At the ML-r2SCAN meta-GGA level, Ca4AlSb4Pd6Pt2 (C2/m) shows a permittivity at 633 nm (ε1) of -3.0.